Surrogate-model predictions

Task: estimate the ML-predicted hybrid DFT (HSE06) result for the Co–Sb complex (Co_{i}–Sb_{Si}) in diamond cubic silicon (Fd-3m, #227).
Answer: complex binding energy (positive if bound) for E_F at midgap -0.46 eV

Q: What does estimated hybrid DFT (HSE06) give for interstitial Be next to interstitial Co in h-BN (P63/mmc)?
A: The complex binding energy (positive if bound) for (Be_{i}–Co_{i})× from Be_{i}× + Co_{i}× is 0.87 eV.

Q: What does ML-predicted hybrid DFT (HSE06) give for the O–Ni complex (O_{i}–Ni_{i}) in monoclinic gallium oxide?
A: The complex binding energy (positive if bound) for (Ni_{i}–O_{i})′ from Ni_{i}• + O_{i}′′ is 1.5 eV.

Q: What does ML-estimated hybrid DFT (HSE06) give for the Ti–S complex (Ti_{Hf}–S_{O}) in orthorhombic HfO2 (hafnium oxide) (Pca21, #29)?
A: The complex binding energy (positive if bound) for (S_{O}–Ti_{Hf})× from S_{O}× + Ti_{Hf}× is 0.79 eV.

Task: estimate the ML-estimated hybrid DFT (HSE06) result for S on Ge's site next to vanadium (V, which isn't a vacancy) on Ge's site in diamond-cubic Ge (Fd-3m).
Answer: complex binding energy (positive if bound) for (S_{Ge}–vanadium_{Ge})× from S_{Ge}• + vanadium_{Ge}′ 1.24 eV

Task: estimate the ML-predicted hybrid DFT (HSE06) result for the Mo–B complex (Mo_{Ge}–B_{Ge}) in argutite (germanium dioxide).
Answer: complex binding energy (positive if bound) for E_F at the VBM 0.58 eV

Q: What does ML-hybrid DFT (HSE06) give for the Cr–Fe complex (Cr_{i}–Fe_{Zr}) in monoclinic ordered Hf0.5Zr0.5O2 (Pc, #7) (ordered alloy structure)?
A: The complex binding energy (positive if bound) for (Fe_{Zr}–Cr_{i})• from Fe_{Zr}′ + Cr_{i}•• is 1.22 eV.

Task: estimate the ML-estimated hybrid DFT (HSE06) result for the Cl–Nb complex (Cl_{i}–Nb_{Al}) in w-aluminum nitride.
Answer: complex binding energy (positive if bound) for (Nb_{Al}–Cl_{i})•• from Nb_{Al}• + Cl_{i}• 0.45 eV

Task: estimate the surrogate hybrid DFT (HSE06) result for Se on N's site next to interstitial Ga in wurtzite GaN (P63mc).
Answer: complex binding energy (positive if bound) for (Se_{N}–Ga_{i})•• from Se_{N}• + Ga_{i}• -0.32 eV

Q: What does ML-predicted hybrid DFT (HSE06) give for Fe on Si's site next to interstitial N in alpha-quartz SiO2 (P3221)?
A: The complex binding energy (positive if bound) for (Fe_{Si}–N_{i})• from Fe_{Si}× + N_{i}• is 1.84 eV.

Task: estimate the ML-hybrid DFT (HSE06) result for the Cr–Sn complex (Cr_{i}–Sn_{Zn}) in monoclinic InGaZnO4 (IGZO) (P2/m, #10) (ordered alloy structure).
Answer: complex binding energy (positive if bound) for neutral defects 0.4 eV

Task: estimate the ML-estimated hybrid DFT (HSE06) result for the In–Ga complex (In_{Si}–Ga_{Si}) in zinc-blende Si0.5Ge0.5 (ordered alloy structure).
Answer: complex binding energy (positive if bound) for (Ga_{Si}–In_{Si})′′ from Ga_{Si}′ + In_{Si}′ -0.32 eV

Q: What does ML-hybrid DFT (HSE06) give for the In–In complex (In_{Si}–In_{Si}) in zircon-type ZrSiO4?
A: The complex binding energy (positive if bound) for E_F at midgap is -0.35 eV.

Q: What does surrogate hybrid DFT (HSE06) give for the Na–Ga complex (Na_{Sr}–Ga_{Ti}) in tetragonal strontium titanate?
A: The complex binding energy (positive if bound) for neutral defects is 0.21 eV.

Q: What does surrogate hybrid DFT (HSE06) give for the Cr–Mn complex (Cr_{i}–Mn_{Mg}) in periclase (magnesium oxide)?
A: The complex binding energy (positive if bound) for E_F at midgap is 0.74 eV.

Task: estimate the ML-hybrid DFT (HSE06) result for the Be–Al complex (Be_{In}–Al_{In}) in ZB indium phosphide.
Answer: complex binding energy (positive if bound) for E_F at the VBM -0.06 eV